Estimated by a model fitted to DFT

According to ML-estimated r2SCAN+rVV10, hexagonal Zn(10-10)/cubic Ca3SnO(110) (remark: this method failed a lab check: work of separation) has an interface separation energy of 1.3 J m⁻².
According to ML-estimated r2SCAN+rVV10, bcc Ta(110)/cubic LuRh2(111) has an interface separation energy of 5.2 J m⁻².